| Crystal | Symmetry | System | Functional | Remark | (-1/0) charge transition level above the VBM [eV] |
|---|---|---|---|---|---|
| GeO | Pca21 | interstitial Ge | ML-r2SCAN+rVV10 with HSE06 band edges | further charges may be stable | 1.70 |
| K6Cu3SiBiSb3 | R-3m | vacant Sb site (Va_Sb) | ML-DFT-HSE06 | further charges may be stable | 1.31 |